Surrogate-model predictions

## PtGe2 (010) (Pnnm)/GaAs (100) (F-43m) interface
ML-estimated r²SCAN+rVV10 results
remark: this method failed a lab check: work of separation
work of separation: 1.5 J m-2

## MnSb (10-11) (P63/mmc)/NbC (100) (Fm-3m) interface
ML-estimated r²SCAN+rVV10 results
work of separation: 1.6 J m-2

## NbGa3 (101) (I4/mmm)/TaB (111) (Cmcm) interface
ML-estimated r²SCAN+rVV10 results
work of separation: 3.8 J m-2

## ZrTe (10-10) (P-6m2)/Co2MnSn (100) (Fm-3m) interface
ML-estimated r²SCAN+rVV10 results
work of separation: 1.9 J m-2

## Pm-3m ThRh3(110) on P4/nmm ThOS(001)
ML-estimated r²SCAN+rVV10 results
remark: this method failed a lab check: work of separation
work of separation: 2.2 J m-2

## Fm-3m Pt(111) on P21/m Nb2Se3(10-1)
ML-estimated r²SCAN+rVV10 results
work of separation: 1.6 J m-2

## ThO2 (110) (Fm-3m)/Sn2S3 (101) (Pnma) interface
ML-estimated r²SCAN+rVV10 results
work of separation: 0.5 J m-2

## Cu6Sn5 (001) (C2/c)/Ni (111) (Fm-3m) interface
ML-estimated r²SCAN+rVV10 results
work of separation: 2.9 J m-2

## Pnma Pt2Ge3(100) on P-62m CaAgP(0001)
ML-estimated r²SCAN+rVV10 results
remark: this method failed a lab check: work of separation
work of separation: 1.6 J m-2

## Hf3Al3C5 (0001) (P63/mmc)/YNi2 (111) (Fd-3m) interface
ML-estimated r²SCAN+rVV10 results
work of separation: 2.9 J m-2

## Zr9S2 (101) (I41/amd)/Sr2NI (10-14) (R-3m) interface
ML-estimated r²SCAN+rVV10 results
remark: this method failed a lab check: work of separation
work of separation: 1.4 J m-2

## TiN(001) on CaWO4(112) (scheelite structure)
ML-estimated r²SCAN+rVV10 results
remark: this method failed a lab check: a work of adhesion's change between two substrates
work of separation: 0.8 J m-2

## Ag2SiS3 (001) (P21/c)/CuNbO3 (110) (C2/m) interface
ML-estimated r²SCAN+rVV10 results
work of separation: 0.6 J m-2

## Na (100) (Im-3m)/W (100) (Pm-3n) interface
ML-estimated r²SCAN+rVV10 results
work of separation: 1.5 J m-2

## Fm-3m Pd(110) on Fm-3m SrSe(100)
ML-estimated r²SCAN+rVV10 results
remark: this method failed a lab check: work of separation
work of separation: 1.5 J m-2

## Pm (0001) (P63/mmc)/Al2O3 (0001) (R-3c) interface
ML-estimated r²SCAN+rVV10 results
remark: this method failed a lab check: work of separation
work of separation: 1.9 J m-2